{"compound": "Pm-3m TmAu(110) on P63/mmc MoSe2(0001)", "method": "ML-r2SCAN+rVV10 with HSE06 band edges", "remark": "this method failed a lab check; 4f levels left out", "Schottky barrier Φ_n [eV]": 0.4}